{"compound": "AuGa₂Mg₂PdTi", "space_group": "Amm2, orthorhombic", "method": "ML-r2SCAN", "imaginary part of the interband dielectric function at 3 eV": 15.8}
{"compound": "LiSc₂Sn₄Tc₂Zn₄", "space_group": "R3m, rhombohedral", "method": "ML-r2SCAN", "imaginary part of the interband dielectric function at 3 eV": 17.3}
{"compound": "BiFRuSi", "space_group": "P4/nmm, tetragonal", "method": "ML-r2SCAN", "imaginary part of the interband dielectric function at 3 eV": 13.4}
{"compound": "CuInLi", "space_group": "P4/nmm, tetragonal", "method": "ML-r2SCAN", "imaginary part of the interband dielectric function at 3 eV": 12.5}
{"compound": "Mg2Co6C", "space_group": "Fm-3m", "method": "ML-r2SCAN", "imaginary part of the interband dielectric function at 3 eV": 11.5}
{"compound": "Au₃Ba₂Si", "space_group": "Cm, monoclinic", "method": "ML-r2SCAN", "imaginary part of the interband dielectric function at 3 eV": 8.1}
{"compound": "Ac₆P₂Si", "space_group": "P-62m, hexagonal", "method": "ML-r2SCAN", "imaginary part of the interband dielectric function at 3 eV": 10.4}
{"compound": "La2Ir3ZnP4", "space_group": "P-4m2", "method": "ML-r2SCAN", "imaginary part of the interband dielectric function at 3 eV": 11.7}
{"compound": "InN₆Rh₁₂", "space_group": "R-3m, rhombohedral", "method": "ML-r2SCAN", "imaginary part of the interband dielectric function at 3 eV": 13.7}
{"compound": "Ca₃Sr₃Zn", "space_group": "C2/m, monoclinic", "method": "ML-r2SCAN", "imaginary part of the interband dielectric function at 3 eV": 2.38}
{"compound": "AgCoNiSi", "space_group": "F-43m, cubic", "method": "ML-r2SCAN", "imaginary part of the interband dielectric function at 3 eV": 8.7}
{"compound": "Pd₂Sc₃Zr", "space_group": "P4/mmm, tetragonal", "method": "ML-r2SCAN", "imaginary part of the interband dielectric function at 3 eV": 7.48}